# Output of a DFT surrogate (not first-principles results)

We ran ML-r²SCAN on the (105) surface of Fe5PSe4 (space group Immm, no. 71) and found that its vacuum work function is 4.8 eV.

We ran an ML model of a dielectric-dependent hybrid with spin–orbit coupling on the BiAlO3/KNb0.25Ta0.75O3 interface grown on KNbO3(001) (remark: this method failed a lab check) and found that its valence-band offset (BiAlO3 minus KTa0.75Nb0.25O3) is 0.6 eV.